According to ML-r²SCAN+U, BVSi2O6 (P21/c) has an elastic stiffness constant C<sub>33</sub> of 216 GPa.
At the ML-r²SCAN+rVV10 level, Tl<sub>3</sub>P<sub>11</sub> (Pbcn, No. 60) shows an electron mass parallel to the c-axis of 0.59 m0.
According to ML-r2SCAN, Pt<sub>2</sub>AgAu (C2/m, No. 12) has an elastic stiffness constant C<sub>11</sub> of 286 GPa.
At the ML-r²SCAN+rVV10 with HSE06 band edges level, BN (0001) (P6<sub>3</sub>/mmc) on top of Ge<sub>2</sub>As<sub>2</sub>Te<sub>5</sub> (0001) (P-3m1) shows a CBM of BN relative to Ge<sub>2</sub>As<sub>2</sub>Te<sub>5</sub> of 3.11 eV.